Machine-learning estimates.

We ran ML-HSEsol on CsSi3BP4 (Pbcm) (remark: without LO-TO splitting) and found that its highest zone-center phonon is 747 cm-1.